Surrogate-model predictions for known or invented materials (not simulated directly).

When Nb2GaPt2Au [Pmmm] is calculated with ML-DFT (r2SCAN), the ħω_p is 5.16 eV.
We ran ML-DFT (r2SCAN) on Ba3Pd4Cu4 [I-43m] and found that its ħω_p is 2.20 eV.
When FeCu8 [I4/mmm] is calculated with ML-DFT (r2SCAN), the ħω_p is 5.34 eV.
We ran ML-DFT (r2SCAN) on La3Hf2Te [Cmcm] and found that its ħω_p is 2.28 eV.
We ran ML-DFT (r2SCAN) on NaAgRhF6 [P42nm] and found that its ħω_p is 0.44 eV.
When Sr5PdNi2N [Cmc21] is calculated with ML-DFT (r2SCAN), the ħω_p is 1.92 eV.
When La2Mg4Mn2Al3Ni16 [P4/mmm] is calculated with ML-DFT (r2SCAN), the ħω_p is 2.80 eV.
We ran ML-DFT (r2SCAN) on YHfCoRh [F-43m] and found that its ħω_p is 4.27 eV.
We ran ML-DFT (r2SCAN) on InIrO [R-3] and found that its ħω_p is 2.80 eV.
We ran ML-r²SCAN+rVV10 on Hf3TaTi2Se3 [Fd-3m] and found that its ħω_p is 2.57 eV.
We ran ML-DFT (r2SCAN) on NiRh5Ag6 [P2/m] and found that its ħω_p is 4.19 eV.
When ScTi4Zn5 [P4/mmm] is calculated with ML-DFT (r2SCAN), the ħω_p is 2.36 eV.
When AcNiZn2 [Pnma] is calculated with ML-DFT (r2SCAN), the ħω_p is 2.73 eV.
We ran ML-DFT (r2SCAN) on SnSi5 [Cmce] and found that its ħω_p is 1.68 eV.
When TiNbPd6 [P4/mmm] is calculated with ML-DFT (r2SCAN), the Drude plasma frequency calculated with r2SCAN is 3.06 eV.
We ran ML-DFT (r2SCAN) on Zn2In3Ga7 [P2/m] and found that its ħω_p is 7.27 eV.